Estimates from a network trained on simulations for known or invented materials (not simulated directly).

[ML-DD-RSH-CAM] Sr3GeTe (space group Pnma, orthorhombic), Te-on-Ge antisite (remark: further charges may be stable): E(0/+) - E_VBM = 0.85 eV
[an ML model of the study of adsorption in HSE06 (starting from r2SCAN's structures)] SiGeMo10As6(1 0 1) surface (space group I4/mcm, tetragonal): HSE06 adsorption energy of H = -0.88 eV
[ML-r2SCAN+rVV10] NaMgSCl (space group Pnma, orthorhombic) (remark: without LO-TO splitting): ω_max(Γ) = 402 1/cm
[ML-r2SCAN+rVV10 with HSE06 band edges] cubic BaS(100)/tetragonal Na4OI2(001) heterojunction: band offset VBM(BaS) − VBM(Na4OI2) = 0.19 eV